Rough figures, taken from calculations and perturbed at random.

Modelling O migration by the interstitial mechanism in CdTe (F-43m, zinc-blende, charge 0) with approximate HSE06 hybrid DFT, one finds that the migration energy (E_m) for three-dimensional transport is about 1.23 eV.
The approximate r²SCAN+rVV10 with HSE06 band edges conduction band offset of the top layer with respect to the bottom layer for GeI2 on HfS3 is 1.16 eV.
Evaluating the unrelaxed work of adhesion for the ZrO₂/largely disordered Ba₃Nb interface, with 4.5 interfacial O atoms per nm² (remark: a learned potential made the glass) with approximate r2SCAN meta-GGA gives 3.55 J/m^2.
In this work, the conduction band offset of the top layer with respect to the bottom layer for the GaSe/Bi₂Se₃ vdW heterojunction at the approximate r²SCAN+rVV10 with HSE06 band edges level is about 1.81 eV.
The ΔE for solute transfer (bulk GaN → bulk AlN) obtained with approximate r2SCAN meta-GGA for the AlN/GaN(0001) heterojunction with an interfacial Cl interstitial (2.85×10¹⁴ cm⁻²) is 0.3 eV.
Going by approximate r²SCAN+rVV10 with HSE06 band edges, the valence band offset of the film with respect to the substrate for a rhombohedral Ba₃As₂O₈ (0001)/rhombohedral MoS₂ (0001) junction should be about -0.76 eV.
For C migration by the interstitial mechanism in ZnO (P63mc, wurtzite, charge +2), approximate HSE06 hybrid DFT gives the migration barrier within the (0 0 1) plane as 1.18 eV.
The E_b ((C(Al)–Y(Al))[3-] formed from C(Al)[3-] + Y(Al)[0], positive if bound) for yttrium on the aluminum site complexed with carbon on the aluminum site (YAl–CAl) in alpha-aluminium oxide (R3̄c) (remark: C_Al–Y_Al(-3) can rearrange into a lower defect; C_Al–Y_Al(-3) is lower with its parts further apart; C_Al–Y_Al(-3) has rearranged away from the named sites; the host may rearrange around C_Al(-3)), according to approximate PBE0, is 0.6 eV.
For yttrium on the zirconium site complexed with tantalum on the zirconium site (YZr–TaZr) in m-zirconium oxide, the E_b (neutral pair from neutral constituents, positive if bound) expected from approximate HSE06 hybrid DFT is about 4.39 eV.
For sulfur on the oxygen site complexed with aluminum on the gallium site (SO–AlGa) in beta-gallia (C2/m), the E_b ((Al(Ga)–S(O))[2+] formed from Al(Ga)[0] + S(O)[2+], positive if bound) at the approximate HSE06 hybrid DFT level of theory is 0.1 eV.
The approximate r2SCAN meta-GGA prediction for the unrelaxed work of adhesion of the HfO₂/CrMn interface (remark: a learned potential made the glass) is 3.41 J/m^2.
In the approximate r²SCAN+rVV10 with HSE06 band edges description of the Bi₂Se₃/GaS vdW heterojunction (remark: this method failed a lab check: barrier for holes), the valence band offset of the bottom layer with respect to the top layer is about -0.04 eV.
For a system consisting of the Al₂O₃/W₃Mg interface (remark: a learned potential made the glass), the approximate r2SCAN meta-GGA unrelaxed work of adhesion is about 1.7 J/m^2.
